Y4Pd2Au3 in Fmm2 / ML-r²SCAN / imaginary dielectric function ε_2 (interband only) at 1 eV: 36
tetragonal Sr₄As₂O(001)/cubic ScN(100) interface / ML-r2SCAN+rVV10 / interface dipole potential: -0.4 eV
ScZrPt in I4mm, no. 107 / ML-r²SCAN / second-order elastic constant C11: 175 GPa
SrYPt₂Zn₄ in Amm2, no. 38 / ML-r²SCAN / second-order elastic constant C12: 76 GPa
Sr₃AsV₂O₉ in P3̄m1, no. 164 / ML-r2SCAN+U / spectral width of the hyperbolic regime: 0.00 eV
AgGaSnSe₄ in I4̄, no. 82 / ML-r2SCAN+rVV10 / second-order elastic constant C44: 24 GPa
Tb₂SrGe₄O₁₂ in P1̄, no. 2, (111) slab / ML-r²SCAN (remark: 4f levels left out) / predicted surface electronic gap: 3.7 eV
La₈Zr₄AlIn₃O₄ in P2/m, no. 10 / ML-r2SCAN+rVV10 / reflectivity at 550 nm: 54 %
K₉Mn₂Se₇ in P2₁3, no. 198 / ML-r2SCAN+rVV10 / VB1–VB2 splitting in the spin channel of the VBM: 0.00 eV
Ti₂Ta₂C₃ in C2/m, no. 12 / ML-r²SCAN / ratio of bulk to shear moduli (K/G): 1.5
HfMnGa₂Au₂O₈ in P2/c, no. 13 / ML-r2SCAN+U / VB1–VB2 splitting in the spin channel of the VBM: 0.02 eV
ScNbIr₂Sn₂ in Pmn2₁, no. 31 / ML-r²SCAN / average elastic wave velocity v_m: 2.7 km s⁻¹
CsSrN₄Ge₂ in P6̄m2, no. 187 / ML-r²SCAN / imaginary part of the dielectric constant at a wavelength of 633 nm: 1
SrScTa₄Si₅ in P1̄, no. 2 / ML-r²SCAN / RMS Fermi velocity: 3.2 ×10⁵ m/s
Mn₂PdPt in I4/mmm, no. 139 / ML-r²SCAN / vibrational Helmholtz energy A_vib at 600 K: -160 meV atom⁻¹
Au2WPt in P4/mmm / ML-r²SCAN / ε′(633 nm): -8